| Formula | Space group | Method | Reflectance R (hν < Eg) |
|---|---|---|---|
| orthorhombic Li2Ge4Se3S6 | Amm2 | ML-HSE06 | 0.135 |